Output of a DFT surrogate (not calculations).

ML-r2SCAN run on AuAg7Pd4 [P-1], (1 1 2) face finished: E_ads(H) from r2SCAN = -0.39 eV
ML-r2SCAN run on LaPdSb2 [Cmcm], (131) surface finished: E_ads(S) from r2SCAN = -1.40 eV
ML-RPBE run on SnAlAgTe4 [I-4], (1 0 0) face finished: ΔE_ads(OOH) at the RPBE level = 3.68 eV
ML-RPBE run on La2Ir3Co [R-3m], (10-14) surface finished: N adsorption energy (RPBE) = -1.16 eV
ML-RPBE run on AuSn3 [Pm-3n], (1 1 0) face finished: S adsorption energy (RPBE) = -0.18 eV
an ML model of the study of adsorption in HSE06+D4 (starting from r2SCAN's structures) run on WZr15P16 [Cmmm], (1 1 0) face finished: adsorption energy of hydrogen from HSE06 with the D4 dispersion correction = -0.89 eV
ML-r2SCAN run on Mn (manganese) [Fm-3m], (1 1 1) face finished: r2SCAN E_ad(H2O) = -0.62 eV
an ML model of the study of adsorption in HSE06 (starting from r2SCAN's structures) run on Pd4CuInP [Pmmm], (001) surface finished: DFT-HSE06 adsorption energy of atomic chlorine = -0.84 eV
ML-RPBE run on Pd4RhU [F-43m], (3 3 1) face finished: H adsorption energy (RPBE) = -0.46 eV
ML-RPBE run on Cs3Ge [I-43m], (110) surface finished: O adsorption energy (RPBE) = -0.79 eV
ML-r2SCAN run on CaCu4Ni9GePd7 [Cmmm], (0 1 0) face finished: E_ads(H) from r2SCAN = -0.50 eV
an ML model of the study of adsorption in HSE06 (starting from r2SCAN's structures) run on Na2Ti2Si2O9 [Pbcn], (100) surface finished: DFT-HSE06 adsorption energy of atomic hydrogen = 0.38 eV
an ML model of the study of adsorption in HSE06 (starting from r2SCAN's structures) run on Pr2Ge2O7 [Fd-3m], (1 1 0) face finished: DFT-HSE06 adsorption energy of atomic hydrogen = -0.73 eV
ML-BEEF-vdW, on RPBE's structures run on Cu2Pt6B [P-62m], (10-11) face finished: CO adsorption energy (BEEF-vdW) = -1.69 eV
ML-RPBE run on K3Sr [Pm-3m], (1 1 1) face finished: H adsorption energy (RPBE) = -0.13 eV
ML-r2SCAN run on Ni4Mn [I4/m], (1 2 1) face finished: E_ads(O) from r2SCAN = -0.31 eV
ML-RPBE run on Ru3Gd [R-3m], (0001) face finished: H adsorption energy (RPBE) = -0.50 eV
an ML model of the study of adsorption in HSE06+D4 (starting from r2SCAN's structures) run on MgSb4O8 [P1], (1 3 1) face finished: CO adsorption energy (HSE06+D4) = -0.50 eV
ML-RPBE run on GaC [Cmcm], (1 1 1) face finished: O adsorption energy (RPBE) = 0.04 eV
ML-r2SCAN run on Al2CaSe4 [Cccm], (0 1 1) face finished: E_ads(H) from r2SCAN = 1.41 eV
an ML model of the study of adsorption in HSE06 (starting from r2SCAN's structures) run on RuMo5 [P-3m1], (11-20) face finished: DFT-HSE06 adsorption energy of atomic fluorine = -1.53 eV
ML-r2SCAN run on Ca3Pd8Ga [R3m], (01-18) surface finished: r2SCAN E_ad(CO) = -1.96 eV
ML-r2SCAN run on Ba5In2P6 [Pbam], (201) surface finished: r2SCAN E_ad(OH) = -1.28 eV
an ML model of the study of adsorption in HSE06 (starting from r2SCAN+rVV10's structures) run on Zr3Ta2Al3 [P63/mcm], (10-10) surface finished: E_ads of CO (HSE06) = -3.09 eV
an ML model of the study of adsorption in HSE06 (starting from r2SCAN's structures) run on V2SbS [P4/mmm], (210) surface finished: DFT-HSE06 adsorption energy of atomic hydrogen = -0.22 eV
an ML model of the study of adsorption in HSE06+D4 (starting from r2SCAN's structures) run on SnNbTaC [P63/mmc], (21-30) face finished: adsorption energy of sulfur from HSE06 with the D4 dispersion correction = -2.46 eV
an ML model of the study of adsorption in HSE06+D4 (starting from r2SCAN+rVV10's structures) run on ThSm3C4 [Pm-3m], (1 0 0) face finished: adsorption energy of sulfur from HSE06 with the D4 dispersion correction = -3.00 eV
an ML model of the study of adsorption in HSE06+D4 (starting from r2SCAN's structures) run on PtNi4Cu3Co4Nb4 [P63/mmc], (10-10) face finished: NH3 adsorption energy (HSE06+D4) = -1.40 eV
ML-r2SCAN run on Zr4Ti2C3N3 [P3m1], (0001) face finished: E_ads(H) from r2SCAN = -1.14 eV
ML-RPBE run on Ca4Ni5P5 [Cmcm], (011) surface finished: Cl adsorption energy (RPBE) = -1.90 eV
an ML model of the study of adsorption in HSE06+D4 (starting from r2SCAN's structures) run on Sn4Ag8Sr [I4/mmm], (1 0 0) face finished: adsorption energy of hydrogen from HSE06 with the D4 dispersion correction = -0.07 eV
ML-RPBE run on Ni4CsAs2 [Cmmm], (1 0 0) face finished: H adsorption energy (RPBE) = -0.04 eV